Formula  Space group  Theory  Estimated gap slope with log volume [eV]
trigonal CaMn2F6  P-31m  ML-r2SCAN+U  -0.13